Estimated by a model fitted to DFT

Formula & System & Functional & Migration barrier [eV] \\
\hline
wurtzite beryllia & $\mathrm{Mo_{i}}$ migration, neutral charge state & ML-estimated r2SCAN meta-GGA & 1.79 \\
4H-silicon carbide & $\mathrm{Cu_{i}}$ migration, 2+ charge state & ML-estimated HSE06 hybrid DFT & 1.73 \\